ML-r2SCAN shifted to the HSE06 gap predicts that Rb2SrAs2O7 (C2/c) has a direct absorption at 589 nm of 0.0 per μm.